# Output of a DFT surrogate for materials that may not exist (not simulated directly)

Task: estimate the ML-r2SCAN+rVV10 result for C5H11Se2O3V (P-1).
Answer: elastic constant (C44) 8.2 GPa

Q: What does ML-r2SCAN+rVV10 give for Ca3SeS2 (Immm)?
A: The elastic constant (C44) is 39.9 GPa.

Q: What does ML-r²SCAN give for Sr3Ga8B6 (Fmmm)?
A: The elastic constant (C44) is 57.0 GPa.

Q: What does ML-r²SCAN give for Al2V6FeRe3Ni5 (P-42m)?
A: The elastic constant (C44) is 119.0 GPa.